# Values estimated by a neural network (not first-principles results)

## monoclinic Hf$_{3}$BePd$_{2}$Au$_{6}$ in C2/m
ML-r2SCAN results
elastic modulus c$_{12}$: 144 GPa

## interface between RuAl(110) and Ca-terminated CaZrO$_{3}$(010) (orthorhombic perovskite type)
ML-r²SCAN+rVV10 results
interface spacing: 2.31 angstrom

## W(110) (Im$\bar{3}$m) on top of tetragonal AgTcO$_{4}$(001)
ML-r²SCAN+rVV10 results
minimum interfacial distance: 1.95 angstrom

## Sr5TeS4 in C2/m
ML-r²SCAN+rVV10 results
Ranganathan–Ostoja-Starzewski anisotropy index: 0.52

## rhombohedral AgLaTeS in R$\bar{3}$m
ML-r²SCAN shifted to the HSE06 gap + SOC results
long-wavelength refractive-index anisotropy: 0.036

## Sr2YMnS4 in P2/m
ML-r2SCAN results
atomisation energy per atom: 4.89 eV per atom

## hexagonal Y$_{3}$Ho$_{2}$Sc$_{2}$Pt$_{2}$ in P$\bar{6}$m2
ML-r2SCAN results
reflectance at 450 nm: 47.8 %

## tetragonal Y$_{2}$Pt$_{2}$Mn in P4/mbm
ML-r2SCAN results
modulus of elasticity: 94 GPa

## Lu5ScZn4 in P4/mmm
ML-r2SCAN results
elastic modulus c$_{66}$: 55.2 GPa

## orthorhombic K$_{2}$P$_{3}$ in Fmmm
ML-r²SCAN+rVV10 and r²SCAN results
largest ω$_{LO}$ among the polar modes: 496 1/cm

## tetragonal Ca$_{5}$AlHo$_{2}$ in I4/mcm
ML-r2SCAN results
ħω of the lowest plasmon: 10.3 eV

## LaBi3O7 in Pnma
ML-r2SCAN results
energy of formation including the spin-orbit interaction: -1.64 eV per atom

## hexagonal Ga$_{3}$Si$_{15}$As$_{14}$ in P6$_{2}$
ML-r²SCAN+rVV10 results
maximum phonon gap: 47 1/cm

## tetragonal SeTlBi in P4/nmm, neutral bismuth-site vacancy (V$_\text{Bi}$)
ML-r²SCAN+rVV10 results
total magnetic moment change ΔM upon vacancy formation: 0.001 μB

## rhombohedral Ca$_{3}$VCo$_{8}$ in R3m
ML-r2SCAN results
minimum plasma energy ħω_p: 2.59 eV

## tetragonal BeHgSi$_{2}$As$_{4}$ in I$\bar{4}$
ML-r2SCAN results
electron effective mass along c: 0.30 mₑ